Machine-learning estimates, not calculations

* wurtzite ZnO, complex of In at a Zn site and Ta at a Zn site: ML-predicted HSE06 Fermi-level-dependent binding energy at the conduction band's bottom -0.4 eV
* 2H-MoS2 [P63/mmc], Zn occupying one Mo site and Li occupying one Mo site side by side: ML-HSE06 fixed-charge binding energy for Li_Mo(-1) + Zn_Mo(-2) → Li_Mo–Zn_Mo(-3) 0.33 eV
* monoclinic HfO2, Be on Hf's site next to interstitial O: ML-HSE06 binding energy of the pair in charge state +1 2.04 eV
* InGaZnO4 [P2/m], one Cr atom in an interstitial position next to W at a site normally held by Zn, an ordered alloy: ML-estimated HSE06 stabilization energy of the pair in W_Zn(+4) + Cr_i(+3) → W_Zn–Cr_i(+7) -2.59 eV